Machine-learning estimates, not calculations

1. MAX-phase Zr2InN(0001) grown on cubic InP(111)A: ML-estimated r2SCAN+rVV10 (remark: this method failed a lab check: work of separation) W_sep 3.03 J m-2